{"formula": "scandium oxide bromide", "sg": "Pmmn, no. 59", "case": "Sc-site Th (ThSc)", "xc": "an ML model of the study of a defect (r2SCAN+rVV10, against HSE06's band edges)", "remark": "further charges may be stable", "E_f(defect) at EF = (EV + EC)/2 for the most favorable chemical potentials [eV]": -0.32}
{"formula": "amorphous silicon lanthanum yttrium oxynitride (Si0.81La0.13Y0.06O1.138N0.511)", "xc": "ML-r²SCAN", "remark": "a learned potential made the glass", "formation energy per atom [eV atom⁻¹]": -2.42}
{"formula": "AlY6Si2", "sg": "P3m1, no. 156", "case": "neutral vacant Si site (VSi), at the Si-rich extreme", "xc": "ML-r²SCAN", "E_f [eV]": 2.84}
{"formula": "a-Zr0.9Ti0.1O2/monolayer WS2 heterojunction", "xc": "ML-r2SCAN with hybrid band edges", "remark": "a learned potential made the glass; this method failed a lab check", "electron barrier from WS2 into Zr0.9Ti0.1O2 [eV]": 1.21}
{"formula": "amorphous Ge0.67Sn0.18S0.15", "xc": "ML-r2SCAN+rVV10", "remark": "a learned potential made the glass", "formation energy per atom [eV atom⁻¹]": 0.05}
{"formula": "MnHf", "sg": "Pm-3m, no. 221", "case": "(110) slab", "xc": "ML-RPBE", "ΔE_N (RPBE) [eV]": -2.14}
{"formula": "SrNi2O4", "sg": "I41/a", "case": "neutral Ni vacancy, Ni-rich", "xc": "ML-r²SCAN", "E_f [eV]": 4.17}
{"formula": "PtCa2As2", "sg": "C2/m, no. 12", "xc": "ML-r²SCAN", "predicted band gap Eg [eV]": 0.00}
{"formula": "a-As24Sb19Te57", "xc": "an ML model of a learned potential", "volumetric mass density [g/cm^3]": 5.75}
{"formula": "Sn3GaIn3Al2O15", "sg": "P-1, no. 2", "xc": "ML-DD-r2SCANH with spin-orbit coupling", "predicted band gap Eg [eV]": 4.51}
{"formula": "MoSnNa2O6", "sg": "P21/c, no. 14", "xc": "ML-r2SCAN+U", "electron band mass [m_e]": 1.07}
{"formula": "Ba8InNi4Ge8Pt", "sg": "Cmce, no. 64", "xc": "ML-r²SCAN", "ħω_p [eV]": 1.84}